{"formula": "orthorhombic Nb4CoPt3", "sg": "Pmm2, No. 25", "xc": "ML-r2SCAN", "formation enthalpy [eV atom⁻¹]": -0.51}